| Formula | Symmetry | System | Method | Remark | Result |
|---|---|---|---|---|---|
| CaMgSi | No. 11 | - | ML-r2SCAN+SOC | - | conduction-band spin splitting Δc 0.0 meV |
| In2Ag3 | Fdd2 | - | ML-DFT (r2SCAN) | - | C_abs/V of a small sphere in water (700–1350 nm) 2.11 μm²/μm³ |
| Hf4Mn4V3HgF24 | No. 163 | - | ML-r2SCAN+U shifted to the HSE06 gap | - | Abbe number Vd 26.3 |
| Ca3Cd12SiSe16 | No. 119 | - | ML-r2SCANh | - | mass per unit volume 4.89 g cm⁻³ |
| PbCrP2O7 | No. 14 | - | ML-r2SCAN+U shifted to the HSE06 gap | - | birefringence value (Δn) at λ = 589 nm 0.0205 |
| Ba9Sr3Ca4S16 | No. 9 | evaluated at temperature T = 300 K | ML-r2SCAN+rVV10 | - | lattice thermal conductivity of a polycrystal with 100 nm grains 1.41 W/(m·K) |
| Sc12Ti2CoAs2Ru | P-62m | - | ML-DFT (r2SCAN) | - | ε2^inter(0.5 eV) 56 |
| Y14Er7Sc8SiNi29 | No. 156 | - | ML-DFT (r2SCAN) | - | reflectance at 633 nm 54.2 % |
| BaCaAuSb | No. 216 | - | ML-r2SCAN+rVV10 | - | energy separation between the two lowest conduction bands 0.77 eV |
| Mg5Nb7Pt4Rh7 | No. 123 | - | ML-DFT (r2SCAN) | - | E_coh per atom 5.53 eV per atom |
| B5H6SrSe | P21/c | - | ML-r2SCAN+rVV10 | - | E_coh per atom 4.36 eV per atom |
| La4GeBiS2 | No. 10 | - | ML-r2SCAN+rVV10 | - | ε2^inter(5 eV) 7.22 |
| Y2CrGa3Cu3Pt2 | No. 47 | - | ML-DFT (r2SCAN) | - | predicted Eg (with SOC) 0.00 eV |
| HgBaS2 | No. 115 | - | ML-DFT (r2SCAN) | - | elastic tensor component C44 18.2 GPa |
| PdS | No. 84 | As substituting for S (As_S) | ML-hybrid DFT (HSE06) | further charges may be stable | charge-state transition level (+/0) under the CBM 0.21 eV |
| CsFe3(SeO3)2F6 | No. 164 | evaluated at temperature T = 300 K | ML-r2SCAN+U | - | coherences' conductivity κC as a percentage of total lattice thermal conductivity 18.5 |